Surrogate-model predictions

zirconium monotelluride (10$\bar{1}$0) [P$\bar{6}$m2]/CZTS(001) [I$\bar{4}$] stack by surrogate r2SCAN+rVV10 (remark: this method failed a lab check: work of separation) => work of separation 0.63 J/m²